Output of a DFT surrogate for known or invented materials (not simulated directly):

Calculations on Mo2 O8 Sc1 Tl1 (10-10) (P-3m1) (from the bulk band edges) with ML-HSE yield an ionization potential of 9.98 eV.
With ML-r²SCAN with HSE06's shift, we obtain for amorphous In39Zn38W23 oxide (remark: a learned potential made the glass; this method failed a lab check) a predicted Tauc gap of 3.41 eV.
Calculations on YPd3 on GaAs(001) with ML-r²SCAN with HSE06 band edges (remark: this method failed a lab check) yield an electron barrier of 0.58 eV.
With ML-r²SCAN, we obtain for the c-BN (110)–ScZn12 interface an interface energy of 3.36 J/m².
Calculations on Sr2Pt2Sn (C2/c) with ML-r²SCAN yield a shear modulus of 30.8 GPa.
Calculations on the LiZnP (110) (F-43m)/CaCO3 (0001) (R-3c) heterojunction with ML-r²SCAN+rVV10 with HSE06 band edges yield a valence offset (film less substrate) of 3.59 eV.
With ML-HSE06 + spin-orbit coupling, we obtain for the Al0.3125In0.6875As/In0.1875Al0.8125As0.6875Sb0.3125 heterojunction, pseudomorphic on GaSb(001) (remark: this method failed a lab check) a hole barrier from the first layer into the second of -0.10 eV.
With ML-r²SCAN+D4, we obtain for Bi4 Ge1 Se7 (P-3m1) an energy of formation of -0.38 eV per atom.
Calculations on Co1 In1 Ni1 Zr1 (Aem2) with ML-r²SCAN yield a plasma frequency of 2.22 eV.
With ML-r²SCAN, we obtain for Cu2 Lu1 Zr1 (Fm-3m) a shear modulus of 42.7 GPa.
With ML-r²SCAN+rVV10 with HSE06 band edges, we obtain for an AlB2 (10-12) (P6/mmm)/FeBO3 (10-14) (R-3c) Schottky contact (remark: this method failed a lab check) an electron barrier of 1.06 eV.
With ML-r²SCAN, we obtain for a neutral Sn vacancy defect in Cs3 Sn4 Zn1 (Pmmn) (Sn-rich) a defect formation energy of 1.17 eV.
Calculations on a neutral Mn vacancy in La3Ga5MnO14 (Pmma) (Mn-rich) with ML-r²SCAN yield a defect formation energy of 9.59 eV.
Calculations on the amorphous Hf0.8Ga0.2O1.9/InAs heterojunction with ML-r²SCAN with hybrid band edges (remark: a learned potential made the glass; this method failed a lab check) yield an electron barrier of 3.21 eV.
With ML-RPBE, we obtain for Hf1 Ni15 Sn4 (100) (P4/mmm) an adsorption energy of H by RPBE of -0.72 eV.
With ML-GGA-PBEsol, we obtain for Bi3 Se1 Ti1 Zr3 (P213) a shear modulus of 48.9 GPa.
With ML-r²SCAN, we obtain for Mg2 Mn1 S4 Zn1 (I-42m) a mean electron mass of 0.63 electron masses.
With ML-r²SCAN+rVV10, we obtain for Fd-3m Y2Ti2O7(110) on Pnnm RuSb2(010) (remark: this method failed a lab check) a work of separation of 0.40 J/m².
With ML-r²SCAN+rVV10, we obtain for Pm-3m ScPt(110) on I4/mmm Gd2BiO2(001), fit 4 (remark: this method failed a lab check) a work of separation of 2.38 J/m².
Calculations on a Ni (001) coating on lithium niobate-structured LiTaO3 (10−10) with ML-r²SCAN+rVV10 (remark: this method failed a lab check) yield a work of separation of 1.50 J/m².
With ML-r²SCAN, we obtain for WSi2 on InAlAs2(110) an interface energy of 1.96 J/m².
With ML-r²SCAN+rVV10, we obtain for KBi2Te2AuF21 (P-1) a hole mass of 31.0 m_e.
With ML-r²SCAN+rVV10 with HSE06 band edges, we obtain for a TiC (100) (Fm-3m)/GeAsSe (001) (Pnna) Schottky contact (remark: this method failed a lab check) an electron barrier of 0.72 eV.
Calculations on the β-Ga0.75Al1.25O3/β-Al0.25In0.25Ga1.5O3 heterojunction, pseudomorphic on β-Ga2O3(−201) with an ML model of a dielectric-dependent hybrid + spin-orbit coupling (remark: this method failed a lab check) yield an electron barrier from the first layer into the second of -0.92 eV.